| crystal | symmetry | functional | resistivity times mean free path along best axis [×10⁻¹⁶ Ω m²] |
|---|---|---|---|
| ScZnPd6 | No. 2 | ML-r2SCAN | 13.9 |
| CaSc2Mg5 | No. 139 | ML-r2SCAN | 16.0 |
| Ca2PdAuAs2 | No. 160 | ML-r2SCAN | 18.6 |
| Sr2InN | P21/m | ML-r2SCAN+rVV10 | 20.5 |
| CaPrNi6Pd2B2 | No. 191 | ML-r2SCAN | 13.0 |
| GaP3 | No. 139 | ML-r2SCAN | 24.4 |
| Rh5AlGe2 | P2/m | ML-r2SCAN | 14.3 |
| CaAgSn3 | No. 8 | ML-r2SCAN | 16.5 |
| Sc9Al7Ru9Pt | No. 123 | ML-r2SCAN | 14.2 |
| Al8Sn5N8 | No. 156 | ML-r2SCAN | 17.6 |
| La2TiAu3Ga4 | P-4m2 | ML-r2SCAN | 17.0 |
| Pd2InP | No. 59 | ML-r2SCAN | 12.4 |
| BaTc2In3 | C2/m | ML-r2SCAN | 18.6 |
| RhAg3Hf4 | No. 1 | ML-r2SCAN | 17.8 |
| Y2Pt7AlP3 | No. 119 | ML-r2SCAN | 20.8 |
| Ba2GaPt2 | No. 127 | ML-r2SCAN | 21.6 |
| La10Y5In3Ge6 | Fmm2 | ML-r2SCAN | 42.2 |
| Sr3LaTa2O9 | No. 47 | ML-r2SCAN | 23.6 |
| La4Al6InNi | No. 194 | ML-r2SCAN | 23.3 |
| Zr6IrTe2 | No. 189 | ML-r2SCAN+rVV10 | 8.1 |
| CuAlSb4 | No. 140 | ML-r2SCAN | 18.8 |
| La8AsP3Se4 | I-4m2 | ML-r2SCAN+rVV10 | 20.7 |
| Ti3MoMn2 | No. 123 | ML-r2SCAN | 8.0 |
| Y2Al4InSn3 | P-4m2 | ML-r2SCAN | 13.0 |